DyIr3B2 possesses an ML-estimated electrical resistivity ρ of 50 μΩ-cm.